Estimates for ideal, clean interfaces

formula; functional; remark; result
P-3m1 TiS2(0001)/P63mc BeO(10-10); estimated r2SCAN+rVV10; -; work of separation per unit area 0.3 J/m2
I4/mmm NbPd3(001) on Fd-3m YIr2(111); estimated r2SCAN+rVV10; -; work of separation per unit area 4.1 J/m2
I4/mmm TiAl3(001)/Fd-3m Bi2Ir2O7(100); estimated r2SCAN+rVV10; -; work of separation per unit area 3.1 J/m2
P4/mbm Hf3Ge2(111)/Pna21 ZnCl2(110); estimated r2SCAN+rVV10; this method failed a lab check: work of separation; work of separation per unit area 1.6 J/m2
Pm-3m TmIn3(111)/Fd-3m Si(111); estimated r2SCAN+rVV10; this method failed a lab check: work of separation; work of separation per unit area 2.3 J/m2
P-6m2 MoC(10-10)/C2/m GaTe(20-1); estimated r2SCAN+rVV10; this method failed a lab check: work of separation; work of separation per unit area 0.5 J/m2
P63/mcm Nb5N6(0001)/P6/mmm CoSn(0001); estimated r2SCAN+rVV10; -; work of separation per unit area 3 J/m2
P63/mmc Zr(10-11) on P63/mcm Ti5Si3(10-10); estimated r2SCAN+rVV10; -; work of separation per unit area 4 J/m2
R-3 BaSnF6(11-20) on Immm CsO(011); estimated r2SCAN+rVV10; -; work of separation per unit area 0.4 J/m2
P-3m1 SrMg2Bi2(0001) on P4/nmm PbClF(001); estimated r2SCAN+rVV10; -; work of separation per unit area 0.5 J/m2
Pm-3m NiAl(110)/Immm Rb2PtS2(001); estimated r2SCAN+rVV10; this method failed a lab check: work of separation; work of separation per unit area 0.5 J/m2
P63/mmc Ru(10-11)/R-3m RbHoS2(0001); estimated r2SCAN+rVV10; this method failed a lab check: work of separation; work of separation per unit area 0.4 J/m2
F-43m GaP(111)B/R-3m Ba2PCl(0001); estimated r2SCAN+rVV10; -; work of separation per unit area 0.4 J/m2
R-3m AgScO2(01-12) on Fm-3m RbCl(100); estimated r2SCAN+rVV10; -; work of separation per unit area 0.5 J/m2
K(110) on TiSi-ended Ti5Si3(10−11) (Mn5Si3 structure); estimated r2SCAN+rVV10; this method has passed no lab check, and failed one on pairs that react; interface separation energy 0.9 J/m2
R-3m Ti5Al2C3(0001)/Fd-3m LaRh2(100); estimated r2SCAN+rVV10; -; work of separation per unit area 4 J/m2